Values estimated by a neural network for materials that may not exist (not first-principles results)

We ran ML-r2SCAN+rVV10 on amorphous W$_{0.24}$Si$_{0.2}$Te$_{0.56}$ (remark: a learned potential made the glass) and found that its density (d) is 6.51 g/cm³. When amorphous Ge22Sn12Se21Te45 is calculated with ML-r2SCAN+rVV10 (remark: a learned potential made the glass), the density (d) is 5.34 g/cm³. When amorphous silicon germanium oxynitride (Ge/(Si+Ge) = 0.27, N/(N+O) = 0.17) is calculated with ML-r2SCAN+rVV10 (remark: a learned potential made the glass), the density (d) is 2.83 g/cm³. When amorphous Ti59B31Si10 is calculated with ML-DFT (r2SCAN) (remark: a learned potential made the glass), the density (d) is 4.41 g/cm³. We ran ML-r2SCAN+rVV10 on amorphous La55Ta45 oxide (remark: a learned potential made the glass) and found that its density (d) is 7.16 g/cm³. We ran ML-r2SCAN+rVV10 on amorphous B60Si29Ca6Sr5 oxide (remark: a learned potential made the glass) and found that its density (d) is 2.27 g/cm³. We ran ML-r2SCAN+rVV10 on amorphous Al47Zr46Si7 oxide (remark: a learned potential made the glass) and found that its density (d) is 4.33 g/cm³. We ran ML-r2SCAN+rVV10 on amorphous Ca$_{0.75}$Zr$_{0.16}$Si$_{0.09}$O$_{1.25}$ (remark: a learned potential made the glass) and found that its density (d) is 3.34 g/cm³. When amorphous germanium boron oxynitride (B/(Ge+B) = 0.13, N/(N+O) = 0.56) is calculated with ML-r2SCAN+rVV10 (remark: a learned potential made the glass), the density (d) is 4.32 g/cm³. We ran ML-DFT (r2SCAN) on Fe$_{0.46}$Co$_{0.24}$Ti$_{0.08}$B$_{0.22}$ glass (remark: a learned potential made the glass) and found that its density (d) is 7.28 g/cm³. We ran ML-DFT (r2SCAN) on Ca$_{0.41}$Ni$_{0.28}$Zr$_{0.25}$B$_{0.06}$ glass (remark: a learned potential made the glass) and found that its density (d) is 3.62 g/cm³. We ran ML-DFT (r2SCAN) on amorphous Fe58Ni22P7Co13 (remark: a learned potential made the glass) and found that its density (d) is 7.87 g/cm³. When amorphous Si$_{0.49}$Ga$_{0.36}$Sn$_{0.15}$O$_{1.82}$ is calculated with ML-r2SCAN+rVV10 (remark: a learned potential made the glass), the density (d) is 3.71 g/cm³. We ran ML-DFT (r2SCAN) on Co$_{0.7}$Zr$_{0.08}$B$_{0.22}$ glass (remark: a learned potential made the glass) and found that its density (d) is 8.07 g/cm³. When Ni$_{0.63}$Al$_{0.06}$B$_{0.31}$ glass is calculated with ML-DFT (r2SCAN) (remark: a learned potential made the glass), the density (d) is 7.58 g/cm³. We ran ML-r2SCAN+rVV10 on amorphous Ge$_{0.79}$Al$_{0.21}$O$_{1.9}$ (remark: a learned potential made the glass) and found that its density (d) is 3.60 g/cm³. When amorphous La$_{0.37}$Zr$_{0.34}$Ba$_{0.29}$O$_{1.52}$ is calculated with ML-r2SCAN+rVV10 (remark: a learned potential made the glass), the density (d) is 5.62 g/cm³. We ran ML-r2SCAN+rVV10 on amorphous Hf74Nb15Si8Ti3 oxide (remark: a learned potential made the glass) and found that its density (d) is 7.93 g/cm³. We ran ML-r2SCAN+rVV10 on amorphous Mg$_{0.46}$As$_{0.28}$Se$_{0.26}$ (remark: a learned potential made the glass) and found that its density (d) is 3.68 g/cm³. When amorphous Al$_{0.58}$La$_{0.25}$Hf$_{0.17}$O$_{1.59}$ is calculated with ML-r2SCAN+rVV10 (remark: a learned potential made the glass), the density (d) is 5.31 g/cm³. When amorphous Si$_{0.87}$Ca$_{0.07}$Al$_{0.06}$O$_{1.9}$ is calculated with ML-r2SCAN+rVV10 (remark: a learned potential made the glass), the density (d) is 2.31 g/cm³. We ran ML-r2SCAN+rVV10 on amorphous Ge7Te59Se34 (remark: a learned potential made the glass) and found that its density (d) is 5.22 g/cm³. When Zr$_{0.5}$Ti$_{0.15}$Si$_{0.23}$P$_{0.12}$ glass is calculated with ML-DFT (r2SCAN) (remark: a learned potential made the glass), the density (d) is 5.56 g/cm³. We ran ML-r2SCAN+rVV10 on amorphous Ga$_{0.45}$Ca$_{0.41}$Y$_{0.14}$O$_{1.3}$ (remark: a learned potential made the glass) and found that its density (d) is 4.24 g/cm³.